{"formula": "tetragonal La2Ir3PdSi4", "sg": "#115", "xc": "ML-r2SCAN meta-GGA", "bulk modulus B [GPa]": 162}
{"formula": "hexagonal Ti3Mo2Ga3", "sg": "#193", "case": "(10-11) surface", "xc": "ML-r2SCAN meta-GGA", "work function [eV]": 3.96}
{"formula": "ScAlTiO5", "sg": "Pbam", "xc": "ML-r2SCAN meta-GGA", "remark": "without LO-TO splitting", "top zone-centre optical mode [cm^-1]": 870}
{"formula": "Mg3Al2N4", "sg": "C2/c", "case": "interstitial H", "xc": "an ML model of the study of a defect (r2SCAN, against HSE06's band edges)", "remark": "further charges may be stable", "formation energy of the defect with the Fermi level at mid-gap, under growth conditions that favour it [eV]": 1.10}
{"formula": "Cr in Ta at 750 K", "xc": "ML-r2SCAN meta-GGA", "ΔG_seg (bulk → GB) [eV]": -0.62}
{"formula": "amorphous Se0.83S0.17", "xc": "ML-r2SCAN+rVV10", "remark": "a learned potential made the glass", "formation energy relative to the pure elements [eV atom⁻¹]": 0.10}
{"formula": "Mn13O7", "sg": "P-1", "case": "(100) surface", "xc": "ML-r2SCAN+U+rVV10", "surface energy [J/m^2]": 1.22}
{"formula": "trigonal Sc2CuSi2", "sg": "#150", "case": "(11-21) surface", "xc": "ML-r2SCAN meta-GGA", "work function [eV]": 4.07}
{"formula": "hexagonal NbP", "sg": "#187", "case": "(10-11) surface", "xc": "ML-r2SCAN meta-GGA", "work function [eV]": 3.87}
{"formula": "TiN (001) in contact with PbWO4 (101) (scheelite structure)", "xc": "ML-r2SCAN+rVV10 with HSE06 band edges", "Schottky barrier Φn [eV]": 0.84}
{"formula": "rhombohedral CsInAl2F8", "sg": "#148", "xc": "ML-r2SCAN+rVV10", "hole effective mass mh* [m_e]": 7.9}
{"formula": "hexagonal GdAgSeO4", "sg": "#173", "xc": "ML-r2SCAN meta-GGA", "hole effective mass mh* [m_e]": 4.1}
{"formula": "tetragonal MgIn2SnAs4", "sg": "#121", "xc": "ML-HSE06 with spin-orbit coupling where it matters, over all directions", "electron effective mass [m_e]": 0.068}
{"formula": "hexagonal BN", "sg": "#194", "case": "N-site C", "xc": "ML-r2SCAN meta-GGA", "remark": "further charges may be stable", "trap level Et − Ev (+1/0) [eV]": 0.10}
{"formula": "tetragonal YRh4P2", "sg": "#136", "case": "(211) surface", "xc": "an ML model of the study of adsorption in HSE06+D4 (starting from r2SCAN's structures)", "O* adsorption energy ΔE_ads (hybrid DFT, HSE06+D4) [eV]": -0.34}
{"formula": "trigonal CaTi3Pt4S12", "sg": "#143", "xc": "ML-r2SCAN+rVV10", "ΔHf [eV atom⁻¹]": -1.07}
{"formula": "triclinic CsNa2Ti2As3O20", "sg": "#2", "xc": "ML-HSE06 hybrid DFT", "estimated E_gap [eV]": 3.52}
{"formula": "rhombohedral NaBiS2", "sg": "#166", "xc": "ML-r2SCAN meta-GGA", "ion-clamped dielectric constant": 7.72}
{"formula": "orthorhombic AlHfBO5", "sg": "#19", "xc": "ML-r2SCAN+D4", "ΔHf [eV atom⁻¹]": -3.24}
{"formula": "amorphous Se0.6Si0.34Te0.06", "xc": "ML-r2SCAN with HSE06's shift", "remark": "a learned potential made the glass; this method failed a lab check", "estimated Tauc band gap [eV]": 2.36}
{"formula": "film of Li (110) (Im-3m) on CuGaS2 (110) (I-42d)", "xc": "ML-r2SCAN+rVV10", "remark": "this method failed a lab check", "ideal work of separation [J/m^2]": 1.75}
{"formula": "triclinic Ge8H8ClCuAs2", "sg": "#2", "xc": "ML-r2SCAN+rVV10", "ΔHf [eV atom⁻¹]": -0.02}
{"formula": "trigonal K2Rb4Mg3Ge3Te12", "sg": "#156", "xc": "ML-HSE06+D3", "estimated E_gap [eV]": 1.09}
{"formula": "cubic CuGa2S4", "sg": "#227", "case": "(111) surface", "xc": "ML-r2SCAN+rVV10", "work function [eV]": 5.84}
{"formula": "cubic KNa4Ag3F12", "sg": "#204", "xc": "ML-HSE06 hybrid DFT", "estimated E_gap [eV]": 0.04}
{"formula": "InAsP (P fraction 0.4375)/InAlAs (In fraction 0.875), coherently strained to (001)-oriented AlAs0.875Sb0.125", "xc": "ML-HSE06 with spin–orbit coupling", "remark": "this method failed a lab check", "VBO (InAs0.5625P0.4375 − In0.875Al0.125As) [eV]": -0.13}
{"formula": "film of Cu2SnTe3 (010) (Imm2) on TcP3 (100) (Pnma)", "xc": "ML-r2SCAN+rVV10", "remark": "this method failed a lab check", "ideal work of separation [J/m^2]": 0.93}
{"formula": "amorphous S26Si36Te20Se18", "xc": "an ML model of a learned potential", "dens. [g cm⁻³]": 2.91}
{"formula": "orthorhombic LiAlO2", "sg": "#62", "case": "migration of the Li vacancy, ion charge: 3, path: the easiest", "xc": "ML-HSE06 on a learned potential's paths", "migration energy ΔEm [eV]": 0.65}
{"formula": "hexagonal NaBa3O", "sg": "#194", "xc": "ML-r2SCAN meta-GGA", "shear modulus [GPa]": 5.0}
{"formula": "Yb3Ge5 on O-terminated diamond(110)", "xc": "ML-r2SCAN with HSE06 band edges", "remark": "this method failed a lab check", "Schottky barrier Φn [eV]": 3.53}
{"formula": "Cd2NiTeO6", "sg": "C2/c", "xc": "ML-r2SCAN+U", "electron effective mass [m_e]": 0.267}